This document contains no calculations or measurements, only machine-learned estimates of what each named method would give. Some random noise has been added.

Density functional theory with estimated HSE06 puts the neutral binding energy (referenced to the two isolated neutral defects, positive if pairing is favoured) for As at a site normally held by O paired with one Li atom in an interstitial position at nearest-neighbour distance in monoclinic ZrO2 at 2.9 eV.
Property: neutral-state binding energy; system: one Ti atom in place of a host Ge atom directly beside Ag substituting for Ge in Ge; estimated HSE06 value: 0.7 eV.
With exchange and correlation described by estimated HSE06, the binding energy (cost of moving the two defects far apart, all species neutral) for a defect pair in LaAlO3 with the N-on-O substitution next to interstitial Mo is about 3.75 eV.
The estimated r2SCAN relaxed work of separation for the Au(111)/rock salt-type NbC(110) interface after the addition of 9.1 atoms/nm² of Cl (remark: not checked against measurements) is 0.4 J/m².
The estimated HSE06 functional places the association energy (energy released on pairing, with all species neutral) for substitutional Ag on the Al site immediately neighbouring Sb occupying one O site in θ-Al2O3 at 3.3 eV.
For a system consisting of the nearest-neighbour configuration of W on a host lattice site and the Li_Si substitutional defect in silicon, the estimated HSE06 defect binding energy (pair and separate parts all uncharged, positive means bound) is 2.53 eV.
Estimated r2SCAN+rVV10 relaxed work of adhesion for the Au(111)/BaO-ended BaZrO3(001) (cubic perovskite structure) boundary decorated with 3.4 F atoms per square nanometre (remark: this method failed a lab check: a work of adhesion's change between two substrates): 0.6 J/m2.
In the case of InGaAs2 with Be on the In sublattice sitting right next to the Mo_i defect, the binding energy (neutral pair relative to its separate neutral parts, positive if bound) from estimated HSE06 is 1.4 eV.
Question: For a layer of CuPd(110) on a substrate of bixbyite-type In2O3(110) with Al impurities at 8.3e14 cm⁻² sandwiched between them (remark: this method failed a lab check: a work of adhesion's change between two substrates), what is the film-substrate work of separation (including relaxation, with the impurity remaining on the surface where it is more stable) in estimated r2SCAN+rVV10? Answer: 3.31 J/m2.
Within the estimated r2SCAN approximation, the segregation energy (negative when the best interface site is more stable than a site inside the semiconductor) for an interstitial Zr atom where Ti meets SiGe(110) (remark: an idealized interface) takes the value about -2.3 eV.
The short answer is that the estimated HSE06 pairing energy (isolated neutral defects minus neutral pair, positive if bound) for an added O atom on top of the layer paired with the O-on-Se substitution at nearest-neighbour distance in monolayer WSe2 is -0.2 eV.
The bulk-to-interface segregation energy that estimated r2SCAN assigns to an interstitial Cl atom at the buried interface of Li (bcc)-covered Si(001) (remark: an idealized interface) is -5.70 eV.
Next is an interface between amorphous Y0.8Ta0.2O1.7 and SiGe3(001) containing interstitial C (remark: an idealized interface; a learned potential made the glass), where estimated r2SCAN puts the interface segregation energy (referenced to the dopant inside the semiconductor, negative if the best interface site attracts it) at about -0.2 eV.
The value we adopt for the estimated r2SCAN interfacial work of separation of Ag(111) on TaN-ended Ta2N(-12-11) (ε-Fe2N structure) with an amount of S equivalent to 0.20 ML trapped beneath the film (remark: not checked against measurements) is 1.06 J/m2.
Result for a single F atom replacing S as a nearest neighbour of the Li_W substitutional defect in monolayer WS2, estimated HSE06 level, complex binding energy (sum of the two neutral formation energies minus that of the neutral pair): 3.0 eV.
This section concerns Sc (hcp) on Ge(110) with an extra Co atom between lattice sites at the interface (remark: an idealized interface), whose interface segregation energy in estimated r2SCAN is -2.0 eV.
Within the estimated HSE06 approximation, the pair stabilization energy (energy saved by combining two neutral defects into a neutral complex) for a pair of adjacent defects in germanium comprising an extra Al atom between lattice sites and the Zr_i defect takes the value 2.0 eV.
